1. rhombohedral Tm6WO12 (R-3): ML-hybrid DFT (HSE06) (remark: 4f levels left out) predicted direct band gap 4.48 eV
2. triclinic Sr2ErHfRuO8 (P-1): ML-hybrid DFT (HSE06) (remark: 4f levels left out) predicted direct band gap 2.49 eV
3. monoclinic Cu4GeS4 (P2_1/c): ML-hybrid DFT (HSE06) predicted direct band gap 1.47 eV
4. rhombohedral K2NaIrI6 (R-3): ML-hybrid DFT (HSE06) predicted direct band gap 2.55 eV